However they are worded, all statements below give machine-learned estimates of the named method's results, not calculations or measurements. Some random noise has been added.

The binding energy (positive if they attract) (between neutral defects) that surrogate HSE06 hybrid DFT assigns to a complex of tin incorporated on the hafnium sublattice and an interstitial vanadium atom in zircon-type hafnium orthosilicate is 1.80 eV.
[surrogate r2SCAN meta-GGA] The best-site segregation energy (interface minus semiconductor interior) for antimony occupying one Si site sitting between the Sc2Pt (relaxed from COD 2106085) film and the Si (001) surface (remark: an idealized interface) is -1.0 eV.
Surrogate HSE06 hybrid DFT puts the binding energy (positive if they attract) (between neutral defects) for a F–Ba defect pair (FN–BaB) in h-BN (#194) at 7.9 eV.
The binding energy (positive if they attract) (between neutral defects) that surrogate HSE06 hybrid DFT assigns to Be on Ge's site next to interstitial Pd in diamond-cubic Ge (Fd-3m) is 1.36 eV.
Next is an extra tantalum atom between lattice sites trapped by the Ge2V cluster in diamond cubic Si (remark: all defects neutral), where surrogate HSE06 hybrid DFT puts the stepwise interstitial binding energy at 3.12 eV.
Surrogate HSE06 hybrid DFT | a nearest-neighbor Sn(Al)–Si(O) pair in θ-Al2O3 | binding energy (neutral pair from neutral constituents, positive = bound) | 2.7 eV
Surrogate r²SCAN+rVV10 work of separation (relaxed separated slabs minus the joined interface, per unit area, with the impurity on its preferred side) for the interface between Pd (111) and PdCoO2 (01-12) (delafossite type) containing boron at an areal density of 5.8 nm^-2 (remark: this method has passed no lab check, and failed one on pairs that react): about 2.6 J m⁻².
